Estimates, from a fitted model

# ML-estimated Young modulus [GPa]; ML-estimated highest phonon frequency [cm⁻¹]; ML-estimated microhardness [gigapascals]
TiN0.9408Si0.0392 | 455 604 21
Ti0.12V0.88C | 466 739 34
Br3H4KNa2S2 | 15.9 2187 0.50
CaHfS3 | 95 380 3.3
Fe2MoSi4 | 319 484 11
Al2CaHo2O7 | 267 763 13
I4/mcm Fe3.13Ge0.87N0.86 | 196 588 7.6
Yb3Ta0.25Nb0.75O7 | 198 815 10
Si0.92Sn0.08 | 135 516 9
C2HfSb2Se | 71 973 4.5
Pt0.9Rh0.1 | 184 191 0.9
La1.08Ho1.92NbO7 | 185 846 7.9
GeRh5 | 257 254 3.9
AgSb0.95Y0.05S | 32.6 316 1.2
Co2Al3 | 224 400 10
SSi2 | 69 556 4.9
C3HfTiW | 480 707 26
Co6Sn6Y | 190 284 7.7
InZr | 145 192 3.0
Fe0.85Co0.15 | 202 308 2.5
O7TiV2 | 95 1009 5.1
cubic Al1.6Cd2.4Cu9 (#215) | 127 309 5.0
cubic In3O7P (#225) | 146 1090 7.3
Nd2Se7Si2 | 53 464 2.5